# Neural-network predictions (not first-principles results)

With ML-r²SCAN+rVV10 with HSE06 band edges, we obtain for a hexagonal Mg(0001)/orthorhombic SrSnO3(010) Schottky contact (remark: this method failed a lab check) an n-type Schottky barrier of -0.3 eV.
With ML-r²SCAN+rVV10 with HSE06 band edges, we obtain for a B1 HoAs(100)/hexagonal SrAgP(10-10) Schottky contact (remark: this method failed a lab check; 4f levels left out) an n-type Schottky barrier of 1.0 eV.
With ML-r²SCAN+rVV10 with HSE06 band edges, we obtain for a tetragonal Mn2Au(001)/orthorhombic Si2N2O(010) Schottky contact (remark: this method failed a lab check) an n-type Schottky barrier of 3.9 eV.
With ML-r²SCAN+rVV10 with HSE06 band edges, we obtain for P-3m1 Ag2F(01-11) on P-3m1 CaZn2P2(0001) (remark: this method failed a lab check) an n-type Schottky barrier of 1.2 eV.
With ML-r²SCAN+rVV10 with HSE06 band edges, we obtain for a bct In(101)/cubic KCl(100) Schottky contact (remark: this method failed a lab check) an n-type Schottky barrier of 2.7 eV.
With ML-r²SCAN+rVV10 with HSE06 band edges, we obtain for an orthorhombic Ni2Si(101)/rhombohedral KErTe2(0001) Schottky contact (remark: this method failed a lab check; 4f levels left out) an n-type Schottky barrier of 2.0 eV.
With ML-r²SCAN+rVV10 with HSE06 band edges, we obtain for a 3C-Ag(100)/rhombohedral InGaZnO4(11-20) Schottky contact (remark: this method failed a lab check) an n-type Schottky barrier of 0.4 eV.
With ML-r²SCAN+rVV10 with HSE06 band edges, we obtain for R32 Ni3Se2(10-11) on F-43m InSb(100) (remark: this method failed a lab check) an n-type Schottky barrier of 0.0 eV.